Calculated results with some random noise added

α-Al2O3 in R-3c, Ge on Al's site; approximate hybrid DFT (HSE06) (remark: some electrons of Ge_Al(-3) may be the host's own); (3-/-) CTL above the VBM: 8.08 eV
HfO2 in Pca21, N on O's site next to Sc on Hf's site; approximate hybrid DFT (HSE06); (2-/0) CTL above the VBM: 2.4 eV
wurtzite GaN in P63mc, C on N's site next to Ca on Ga's site; approximate hybrid DFT (HSE06) (remark: C_N–Ca_Ga(+4) may not be converged); (2+/4+) CTL above the VBM: 0.39 eV
α-quartz SiO2 in P3221, no. 154, S–S complex (S_O–S_O); approximate hybrid DFT (HSE06); (0/+) CTL above the VBM: 2.08 eV
diamond cubic Si in Fd-3m, Al on Si's site next to interstitial Ni; approximate hybrid DFT (HSE06) (remark: at or just beyond a band edge in HSE06); (0/+) CTL above the VBM: 0.48 eV
C in Fd-3m, no. 227, divacancy (Va_C–Va_C); approximate hybrid DFT (HSE06); (0/+) CTL above the VBM: 1.24 eV
beta-Ga2O3 in C2/m, Mg on Ga's site next to Sn on Ga's site; approximate hybrid DFT (HSE06); (0/+) CTL above the VBM: 0.07 eV